Output of a DFT surrogate

[ML-r2SCAN+rVV10] Hg₃Te₂I₂ (110) in C2/c, monoclinic: surface energy γ = 0.3 J m⁻²
[ML-r2SCAN] MgCO3 in Pnma, (111) surface: ionization energy = 6.9 eV
[ML-r2SCAN+rVV10] La₄N₂S₃ (100) in C2/c, monoclinic, from the bulk band edges: ionization energy = 5.1 eV
[ML-r2SCAN] Ta₂MgSr₃O₉ in P2₁/c, monoclinic: electron effective mass = 1.1 m_0
[ML-r2SCAN] Pd₅Sn₂In₅Ti₃Mg in Cmm2, orthorhombic: estimated band gap = 0.0 eV
[ML-r2SCAN+U] Pd₁₃ZnO₁₈ in P1, triclinic, neutral vacancy on the palladium sublattice, Pd-rich: energy of formation = 1.4 eV
[an ML model of the study of adsorption in HSE06 (starting from r2SCAN's structures)] Lu4Se5S in Pmmn, (001) surface: ΔE_H* (HSE06) = 0.9 eV
[ML-r2SCAN] CuPt₄Pd₂ in C2/m, monoclinic: bulk elastic modulus = 229 GPa
[ML-r2SCAN] IrSrKH₆ in F4̄3m, cubic: ΔHf = -0.6 eV atom⁻¹
[ML-r2SCAN+rVV10] ordered Cd₀.₈Mg₀.₂Se in R3m, rhombohedral: isotropic average of the lattice thermal conductivity tensor at 300 K without isotopic disorder (phonon Boltzmann equation, r2SCAN meta-GGA) = 5 W/m·K
[ML-r2SCAN+rVV10 with HSE06 band edges] P-43m Cu3NbSe4(110) on P41212 TeO2(101): VBO (Cu₃NbSe₄ − TeO₂) = 2.1 eV
[ML-r2SCAN] Ir₂RuHf in P4/mmm, tetragonal (remark: without LO-TO splitting): maximum zone-center phonon frequency (no LO-TO splitting) = 198 cm⁻¹
[ML-r2SCAN+rVV10] Bi₄Au₃Sr₃ in I4̄3d, cubic, interchange of one Au atom and one Bi atom, charge: 0: E_f (close antisite pair) = 1.8 eV
[ML-r2SCAN+rVV10] Sc2Te3 in Immm: effective hole mass = 0.27 m_0
[ML-r2SCAN] BaAl2GeO6 in C2/c: shear modulus = 31 GPa
[ML-HSE06] Cd₃Cs₄F₁₀ (010) in Cmce, orthorhombic, from the bulk band edges: ionization energy = 7.1 eV
[ML-r2SCAN+rVV10] NaBeGaAs2 in I-4m2, temperature: 300: isotropic average of the lattice thermal conductivity tensor at 300 K without isotopic disorder (phonon Boltzmann equation, r2SCAN meta-GGA) = 3.2 W/m·K
[ML-r2SCAN+rVV10 with HSE06 band edges] Ir(111)/monolayer SnS (remark: this method failed a lab check): Ec − EF at the interface = 1.0 eV
[ML-r2SCAN] Ca impurity in Cu at T = 500 K: GB segregation free energy = -1.4 eV
[ML-r2SCAN] RaBiO₄B (011̄5) in R32, rhombohedral, from the bulk band edges: ionization energy = 5.4 eV
[ML-r2SCAN] ScNa₂SbSe₄ in R3̄m, rhombohedral: ion-clamped dielectric constant (r²SCAN) = 8
[ML-r2SCAN] Pd₃SrAs in P4/nmm, tetragonal: ΔHf = -0.7 eV atom⁻¹
[ML-r2SCAN] NaKO in P4/nmm, tetragonal: ε_inf = 2.8
[ML-r2SCAN] Rh₅Ta₄Mg (211) in P4/mmm, tetragonal: vacuum work function = 4.2 eV
[ML-r2SCAN] Y2MgSe4 in C2/m: ion-clamped dielectric constant (r²SCAN) = 6.2
[ML-r2SCAN with hybrid band edges] amorphous Hf₀.₆Y₀.₄O₁.₈/Si₃Ge insulator-semiconductor interface (remark: a learned potential made the glass; this method failed a lab check): conduction band discontinuity (Hf₀.₆Y₀.₄O₁.₈ relative to Si₃Ge) = 1.9 eV
[ML-r2SCAN] amorphous SiO₂/HfO₂ with a mixed-oxide dipole layer (75% Mo, 25% Gd) (remark: a learned potential made the glass; this method failed a lab check; the HfO2 is largely crystalline): ΔVT = -0.27 V
[ML-r2SCAN] Pt₆KSi₄ in P6/mmm, hexagonal: bulk elastic modulus = 158 GPa
[ML-HSE06] Sm2O2Te in P-3m1 (remark: 4f levels left out): estimated band gap = 1.6 eV
[an ML model of a learned potential] amorphous Si86La14 oxide: dens. = 2.7 g/cm³
[ML-r2SCAN] Zn₂Pt₈W in C2/m, monoclinic: ΔHf = -0.3 eV atom⁻¹
[ML-r2SCAN] La₃AsS₃ (210) in P2₁3, cubic: ionization energy = 4.3 eV